Estimates for ideal, clean interfaces

surrogate r²SCAN+rVV10 run on Fm-3m ZrN(100) on Pnma SrIn2O4(001) (remark: this method failed a lab check: work of separation) finished: work of separation = 2.02 J/m²
surrogate r²SCAN+rVV10 run on Ce(001) on a BaO-terminated BaSnO3(001) substrate (remark: this method failed a lab check: a work of adhesion's change between two substrates) finished: work of separation = 1.2 J/m²
surrogate r²SCAN+rVV10 run on Ti2GaN(0001)/LiC(101) stack (remark: this method failed a lab check: work of separation) finished: work of separation = 3.15 J/m²
surrogate r²SCAN+rVV10 run on W2C(010)/CaAg(010) stack finished: work of separation = 2.39 J/m²
surrogate r²SCAN+rVV10 run on NdTe(100)/NdSe(100) stack finished: work of separation = 0.84 J/m²
surrogate r²SCAN+rVV10 run on TiC(100)/Ti5Te4(110) stack finished: work of separation = 0.89 J/m²
surrogate r²SCAN+rVV10 run on MnPt(110)/Y2BiO2(103) stack finished: work of separation = 1.8 J/m²
surrogate r²SCAN+rVV10 run on ScPdSb(110)/RbSmO2(10-14) stack finished: work of separation = 0.98 J/m²
surrogate r²SCAN+rVV10 run on HfSi2(001)/NaMgAs(001) stack (remark: this method failed a lab check: work of separation) finished: work of separation = 0.51 J/m²
surrogate r²SCAN+rVV10 run on rhombohedral Ga2O3(01-12)/CdP2(010) stack finished: work of separation = 0.8 J/m²
surrogate r²SCAN+rVV10 run on SrPd2(100)/HfRu(100) stack finished: work of separation = 3.59 J/m²
surrogate r²SCAN+rVV10 run on Fddd Sc2Te3(001) on R-3m KTbS2(10-14) finished: work of separation = 0.54 J/m²
surrogate r²SCAN+rVV10 run on cubic LaAlO3(110)/CdZnTe2(100) [zincblende (110)] stack finished: work of separation = 0.4 J/m²
surrogate r²SCAN+rVV10 run on Ag(111)/TbHg(110) stack finished: work of separation = 2.01 J/m²
surrogate r²SCAN+rVV10 run on Pm-3n Nb3Sn(110) on F-43m CdS(110) (remark: this method failed a lab check: work of separation) finished: work of separation = 2.35 J/m²
surrogate r²SCAN+rVV10 run on Pd3Sn(111)/Nb2AlC(0001) stack finished: work of separation = 4.24 J/m²
surrogate r²SCAN+rVV10 run on Cu3Ge(100)/LiNbO2(0001) stack (remark: this method failed a lab check: work of separation) finished: work of separation = 0.96 J/m²
surrogate r²SCAN+rVV10 run on SrRuO3(010)/NbRu(101) stack finished: work of separation = 4.67 J/m²
surrogate r²SCAN+rVV10 run on P63/mmc PdTe(10-10) on Fm-3m PbSe(100) (remark: this method failed a lab check: work of separation) finished: work of separation = 0.42 J/m²
surrogate r²SCAN+rVV10 run on ErMg(100)/SbI3(0001) stack (remark: this method failed a lab check: work of separation) finished: work of separation = 2.26 J/m²
surrogate r²SCAN+rVV10 run on P6/mmm YbSi2(11-20) on R-3c Al2O3(0001) (remark: this method failed a lab check: work of separation) finished: work of separation = 1.6 J/m²
surrogate r²SCAN+rVV10 run on CoGe(001)/MnIr(110) stack finished: work of separation = 4.27 J/m²
surrogate r²SCAN+rVV10 run on Te2O5(001)/SrTiO3(100) stack finished: work of separation = 0.64 J/m²
surrogate r²SCAN+rVV10 run on CuInSe2(101)/Zn2PN3(100) stack finished: work of separation = 0.7 J/m²